- Fm-3m MgO(100) on C2221 Y3TaO7(100), fit 3: ML-r²SCAN+rVV10 (remark: this method failed a lab check) work of separation 0.94 J/m²
- Cu₂GeTe₃(010) deposited on BiScO₃(010): ML-r²SCAN+rVV10 (remark: this method failed a lab check) work of separation 0.53 J/m²
- Na₄OI₂(001) deposited on K₂SnBr₆(110) (Fm-3m): ML-r²SCAN+rVV10 (remark: this method failed a lab check) work of separation 0.17 J/m²
- R-3 CaMgC2O6(10-11) on Cmcm MgTi2O5(001), fit 2: ML-r²SCAN+rVV10 (remark: this method failed a lab check) work of separation 1.00 J/m²
- Sb(0001) deposited on Ag₂SiS₃(001): ML-r²SCAN+rVV10 (remark: this method failed a lab check) work of separation 0.41 J/m²
- Sr₂Ru₃O₁₀(10-1) deposited on FeNi₃(100): ML-r²SCAN+rVV10 (remark: this method failed a lab check) work of separation 3.67 J/m²
- hexagonal GaN(10-10) deposited on TaN(11-20) (P-6m2): ML-r²SCAN+rVV10 (remark: this method failed a lab check) work of separation 3.17 J/m²
- Ag(111) deposited on SrTiO₃(100): ML-r²SCAN+rVV10 (remark: this method failed a lab check) work of separation 0.89 J/m²